Estimated by a model fitted to DFT

* D022 NbGa3(001)/fcc Au(100): ML-estimated r²SCAN+rVV10 ideal work of separation 2.76 J/m^2
* orthorhombic In4Se3(010)/orthorhombic LaAsTe(001): ML-estimated r²SCAN+rVV10 ideal work of separation 0.43 J/m^2
* cubic Mo3Ge(111)/cubic LaPb3(111): ML-estimated r²SCAN+rVV10 ideal work of separation 2.57 J/m^2
* Fm-3m K2O(111) on R-3m KTbS2(0001): ML-estimated r²SCAN+rVV10 ideal work of separation 0.7 J/m^2